formula	method	dens. [g/cm3]
amorphous Sb64Mg36 oxynitride with 20% N	an ML model of a learned potential	4.62
amorphous Ge40Ga13As5S42	an ML model of a learned potential	3.86
amorphous Ge16Ga18Te55Se11	an ML model of a learned potential	5.17
a-AsSbSe (atomic ratio As:Sb:Se = 26:32:42)	an ML model of a learned potential	5.08
a-GeSiSe (atomic ratio Ge:Si:Se = 4:28:68)	an ML model of a learned potential	3.13
a-GeSbS (atomic ratio Ge:Sb:S = 12:23:65)	an ML model of a learned potential	3.38
amorphous Si79Mg21 oxynitride with 40% N	an ML model of a learned potential	2.70
a-SiAsSeS (atomic ratio Si:As:Se:S = 8:24:34:34)	an ML model of a learned potential	3.23
a-Si–Sr–O–N (31.7 at.% Si, 7.9 at.% Sr, 38.7 at.% O and 21.7 at.% N)	an ML model of a learned potential	3.04
a-GeSiSbTeS (atomic ratio Ge:Si:Sb:Te:S = 25:17:5:42:11)	an ML model of a learned potential	4.46
amorphous Sr49Si29Ti22 oxide	an ML model of a learned potential	3.87
a-GeAsS (atomic ratio Ge:As:S = 11:43:46)	an ML model of a learned potential	3.27
a-Ta–Si–Mg–Al–O–N (13.9 at.% Ta, 13.9 at.% Si, 7 at.% Mg, 1.8 at.% Al, 45.7 at.% O and 17.8 at.% N)	an ML model of a learned potential	5.09
a-GeSiTeSe (atomic ratio Ge:Si:Te:Se = 5:17:74:4)	an ML model of a learned potential	4.83
a-Si–Al–Y–O–N (23.9 at.% Si, 8.3 at.% Al, 5.7 at.% Y, 48.4 at.% O and 13.7 at.% N)	an ML model of a learned potential	3.03
a-SiAsSbSe (atomic ratio Si:As:Sb:Se = 45:35:14:6)	an ML model of a learned potential	4.25
a-Si–La–Al–O–N (28.3 at.% Si, 5.2 at.% La, 3.7 at.% Al, 48.3 at.% O and 14.4 at.% N)	an ML model of a learned potential	3.16
amorphous Si32La32Al27Ta9 oxide	an ML model of a learned potential	4.48
amorphous Si18Te82	an ML model of a learned potential	4.97
a-Si–Sc–Ta–O (13.9 at.% Si, 11.5 at.% Sc, 8.5 at.% Ta and 66.2 at.% O)	an ML model of a learned potential	4.17
a-Ge–Sc–O–N (28.1 at.% Ge, 10.9 at.% Sc, 37.8 at.% O and 23.2 at.% N)	an ML model of a learned potential	4.01
amorphous Ti54Si46 oxide	an ML model of a learned potential	3.05
a-Si₅Sb₄S	an ML model of a learned potential	4.42
a-GaSiSe (atomic ratio Ga:Si:Se = 13:54:33)	an ML model of a learned potential	3.77
a-Mg–Ti–Si–O (25 at.% Mg, 11.3 at.% Ti, 5.4 at.% Si and 58.3 at.% O)	an ML model of a learned potential	3.37
a-Si–Ti–O–N (33.5 at.% Si, 2.1 at.% Ti, 50.2 at.% O and 14.1 at.% N)	an ML model of a learned potential	2.47
a-GeAsS (atomic ratio Ge:As:S = 14:16:70)	an ML model of a learned potential	2.54
amorphous Ge20Ga17S50Se13	an ML model of a learned potential	3.35
amorphous Sc52Si44Al4 oxynitride with 30% N	an ML model of a learned potential	3.30
a-Y–Si–O–N (23.8 at.% Y, 17.2 at.% Si, 36.6 at.% O and 22.4 at.% N)	an ML model of a learned potential	4.37
a-GeAsSeS (atomic ratio Ge:As:Se:S = 24:12:46:18)	an ML model of a learned potential	3.73
a-GaAsSeS (atomic ratio Ga:As:Se:S = 11:11:50:28)	an ML model of a learned potential	3.73